Approximate values from a learned model for possibly hypothetical materials (not calculations):

crystal & symmetry & case & theory & remark & result \\
\hline
AmScSb & I4/mmm & - & ML-r²SCAN & - & G 34.9 GPa \\
Ba$_2$BiBSe$_5$ & Cmc2$_1$ & missing Ba atom (VBa), in the growth that favours it most & ML-r2SCAN+rVV10 with HSE06 band edges & further charges may be stable & defect formation enthalpy with the Fermi energy at midgap 0.79 eV \\
Sn$_5$O$_2$V$_5$ & C2/m & - & ML-r²SCAN & - & electron-phonon resistivity at 300 K 108 μΩ·cm \\
Zn$_2$(PO$_4$)F & C2/c & - & ML-r²SCAN & without LO-TO splitting & highest-frequency Γ mode without LO–TO splitting 1098 cm^-1 \\
amorphous 42.9Al$_2$O$_3$·37.1TiO$_2$·20SrO & - & - & ML-r2SCAN+rVV10 & a learned potential made the glass & modulus of elasticity 115 GPa \\
1L InSe on a ZrN(100) electrode & - & - & ML-r2SCAN+rVV10 with HSE06 band edges & this method failed a lab check & barrier height Φ$_{Bn}$ 0.26 eV \\
rhombohedral Ba$_3$W$_2$O$_9$(01$\bar{1}$2) on a rhombohedral Rh$_2$S$_3$(0001) substrate & - & - & ML-r2SCAN+rVV10 & this method failed a lab check & work of separation per unit area 0.72 J/m^2 \\
BaSc4Hf8 & I4/mmm & - & ML-r²SCAN & - & G 35.4 GPa \\
TlV$_4$O$_{10}$ & P$\bar{1}$ & - & ML-r2SCAN+U & - & estimated band gap E$_g$ 0.74 eV \\
Mg$_4$O$_3$S(102) surface & I$\bar{4}$2m & - & ML-r²SCAN & - & surface energy per unit area 1.19 J/m^2 \\
Rh$_3$TlAl$_2$ & P4/mmm & - & ML-r²SCAN & - & estimated band gap E$_g$ 0.00 eV \\
Ba2Cu2NpS5 & C2/m & - & ML-r²SCAN & - & estimated band gap E$_g$ 0.67 eV \\
hexagonal CuAlO$_2$(10$\bar{1}$0) on a tetragonal InGaAs$_2$(100) [zincblende (110)] substrate & - & - & ML-r2SCAN+rVV10 & this method failed a lab check & work of separation per unit area 0.50 J/m^2 \\
Fe5CoIr6 & C2/m & (20-1) surface & ML-RPBE & - & DFT-RPBE adsorption energy E$_{ads}$ of Cl -1.12 eV \\
FeTiN$_2$ & R$\bar{3}$m & - & ML-r²SCAN & - & bulk modulus B$_0$ 252 GPa \\
TiAl(101) on an O-terminated PtCoO$_2$(01$\bar{1}$1) substrate & - & - & ML-r2SCAN+rVV10 & this method failed a lab check & interface separation energy 4.05 J/m^2 \\